Estimates, from a fitted model

# ML-estimated optical dielectric constant; ML-estimated bulk modulus [GPa]
Rb₃W₃SeIO₁₆: 3.6 44.8
Tl₄CdBr₆: 4.8 18.1
CsYF₄: 2.1 42.5
iron thioaluminate (FeAl₂S₄): 5.9 59
C₀.₈Si₀.₂: 6.0 275
KAlTe₂ (No. 15): 5.2 18.1
KEu₄GaSe₈: 7.5 46.0
Ba(HSO3)2: 2.7 30.0
Ge₃MgNb₂S₉: 9 39.2
CdBr: 4.7 21.2
YH5S2O8: 2.6 31.0
LiGaNiS₃: 5.5 51
SrFe4CO9: 4.5 129
Bi₂Sn₃O₉: 4.8 134
RbBi(MoO₄)₂: 4.3 39.6
Pbcn Sr7SiN6: 5.0 68